Estimates, from a fitted model

Table. ML-estimated highest Raman-active frequency [cm⁻¹].
Rb8P7O22 1165
Cu1 F2 S6 Sc1 596
V2S5 [P21/m] 551
F6 Pd1 Sn1 589
V2As0.9S0.1C 679
Cl5 Rb1 Sr2 [P2_1/c, monoclinic] 221
Ga3 Nd1 O12 Tl4 689
Al2 Ca1 Cr1 O7 1041
Fe1.091Al1.7172Sc0.1908O4 799
Ag6 Hg3 Rb3 S15 Sb5 350
Rb0.02Cs0.98Pb2Br5 151
Co4 Eu1 Lu1 O7 669
Cl1 Nb3 321
KAl0.22V1.78O6 1029
Eu3 In1 Sb3 167
O7 Ru2 Tm2 715
Ti6Ge2Al0.3Ga0.7 [P-62m, hexagonal] 373
H1 O4 Re1 1888
Si0.95Al0.05O1.984H0.019 1239
ordered Zn2Sn0.5Ge0.5 198
O2 P1 1339
B2 O10 Pt2 Te1 1067
H1 O6 Si2 Ti1 1867
BaS0.06O0.94 221
Lu1 Te3 Zn1 189
InAs0.63Sb0.37 216
In1 La1 O6 W1 812
Ca1 H9 Re1 2088
F3 S1 Ta1 729
CeCuAsO [P4/nmm] 370
B1 Ge2 Na1 O6 1182
O5 Rb4 Se1 765